* monoclinic K2Li14Pb3O14 in P2/c, Pb vacancy: ML-r²SCAN with HSE06 band edges (remark: further charges may be stable) transition level ε(1+/0) measured from the VBM 1.36 eV
* TiZn2/CdSe(0001): ML-r2SCAN interfacial energy 0.10 J/m2
* triclinic Nb3FeMoPb2O13 in P-1: ML-r²SCAN+U hole effective mass mh* 10.9 m0
* NiGa2VO6 in C2/c: ML-r²SCAN+U electron effective mass 8.5 m0